Estimates, from a fitted model

For each compound: ML-estimated E_g [electronvolts]; ML-estimated temperature of fusion [K]; ML-estimated enthalpy of formation ΔH_f [eV/atom]; ML-estimated highest phonon frequency [wavenumbers]; ML-estimated Debye temperature θ_D [K]
Nd4Fe(SbSe5)2, 0.68, 1365, -1.4, 230, 210
CaNd0.9Tb0.1Ti2O6.04, 3.23, 2127, -3.5, 787, 560
Cd0.97Zn0.03Ga2S4, 3.46, 1364, -0.9, 365, 280
TaGaRuO6, 1.56, 1663, -2.2, 851, 500
RbLa0.1Sm0.9GeSe4, 2.21, 1211, -1.3, 291, 170
Hf0.21Ti0.79S3, 1.15, 1296, -1.3, 554, 310
K4SrFe2Pd2S7, 1.18, 1167, -1.1, 401, 230
Cs0.9K0.1Ag5Se3, 0.84, 1063, -0.39, 203, 150